Machine-learning estimates, not calculations

{"formula": "Y(0001) on W-ended W2B(001) (CuAl2 structure)", "xc": "ML-r²SCAN+rVV10", "remark": "this method has passed no lab check, and failed one on pairs that react", "work of separation [J/m²]": 3.62}
{"formula": "cerium (001) on a Ta-terminated tungsten carbide-structured tantalum nitride (0001) substrate", "xc": "ML-r²SCAN+rVV10", "remark": "this method has passed no lab check, and failed one on pairs that react", "work of separation [J/m²]": 3.5}
{"formula": "CuPd (110) on a rhodium silicide (001) substrate", "xc": "ML-r²SCAN+rVV10", "remark": "this method has passed no lab check, and failed one on pairs that react", "work of separation [J/m²]": 3.16}
{"formula": "YNi2 (111) (Fd-3m)/xenon (110) (Fm-3m)", "xc": "ML-r²SCAN+rVV10", "remark": "this method failed a lab check: work of separation", "work of separation [J/m²]": 0.22}
{"formula": "yttrium fluorosulfide (0001) (P6_3/mmc)/tin selenide (100) (Pnma)", "xc": "ML-r²SCAN+rVV10", "work of separation [J/m²]": 0.38}
{"formula": "silver sulfate (011) (Fddd)/calcium zirconate (010) (Pnma)", "xc": "ML-r²SCAN+rVV10", "work of separation [J/m²]": 1.19}
{"formula": "praseodymium(III) oxide (110) (Ia-3)/yttrium scandate (001) (Pnma)", "xc": "ML-r²SCAN+rVV10", "work of separation [J/m²]": 1.71}
{"formula": "scandium (0001) on a V-terminated trivanadium silicide (111) substrate", "xc": "ML-r²SCAN+rVV10", "remark": "this method has passed no lab check, and failed one on pairs that react", "work of separation [J/m²]": 3.63}
{"formula": "rubidium auride (100) (Pm-3m)/lanthanum oxyselenide (01-11) (P-3m1)", "xc": "ML-r²SCAN+rVV10", "work of separation [J/m²]": 0.56}
{"formula": "titanium disilicide (001) (Fddd)/zirconium nitride (100) (Fm-3m)", "xc": "ML-r²SCAN+rVV10", "work of separation [J/m²]": 2.15}
{"formula": "TiRu (111) (Pm-3m)/sodium phosphide (10-10) (P6_3/mmc)", "xc": "ML-r²SCAN+rVV10", "remark": "this method failed a lab check: work of separation", "work of separation [J/m²]": 1.59}
{"formula": "Fm-3m Ag(100) on Pm-3m SrTl(110)", "xc": "ML-r²SCAN+rVV10", "work of separation [J/m²]": 1.71}
{"formula": "dicobalt silicide (101) (Pnma)/palladium monotelluride (0001) (P6_3/mmc)", "xc": "ML-r²SCAN+rVV10", "work of separation [J/m²]": 3.27}
{"formula": "NdMg2 (111) (Fd-3m)/SrZn2As2 (0001) (P-3m1)", "xc": "ML-r²SCAN+rVV10", "remark": "this method failed a lab check: work of separation", "work of separation [J/m²]": 1.88}
{"formula": "Fm-3m ThO2(110) on P-3m1 La2O2Se(01-11)", "xc": "ML-r²SCAN+rVV10", "work of separation [J/m²]": 0.86}
{"formula": "uranium trioxide (110) (Pm-3m)/antimony selenide (101) (Pnma)", "xc": "ML-r²SCAN+rVV10", "work of separation [J/m²]": 0.35}